# Values estimated by a neural network

| Compound | Space group | Functional | Result |
|---|---|---|---|
| copper zirconium sulfide Cu3ZrS4 | P-43m, cubic | ML-r2SCAN | C12 23 GPa |
| rubidium sodium beryllium hydride Rb3NaBe2H8 | P-3m1, trigonal | ML-r²SCAN + SOC | valence-band spin splitting Δv 0.00 meV |